| Formula | Space group | Theory | Remark | Result |
|---|---|---|---|---|
| bilayer Bi4Te3Se3 | - | ML-r²SCAN+rVV10 | this method failed a lab check | work of separation 0.292 J/m² |
| BaAg6As2 | P4/mmm | ML-r2SCAN | - | formation energy -0.29 eV per atom |